Machine-learning estimates for materials that may not exist (not calculations).

orthorhombic La<sub>3</sub>Nb<sub>2</sub> [Cmcm] by ML-r²SCAN => direction-averaged coefficient of linear thermal expansion (CLTE) at 300 K 10.4 ppm/K
Zr10NiAg [Pmmn] by ML-r²SCAN => modulus of rigidity (G) 38.5 GPa
rhombohedral Sn<sub>5</sub>GaSr [R-3m] by ML-r²SCAN => enthalpy of formation -0.17 eV atom⁻¹
amorphous Al72Y18Hf10 by ML-r²SCAN (remark: a learned potential made the glass) => formation energy E<sub>f</sub> -0.20 eV atom⁻¹